Task: estimate the ML-DFT-r2SCAN result for Sr2AlAsO5 [Pna2_1].
Answer: estimated band gap 4.2 eV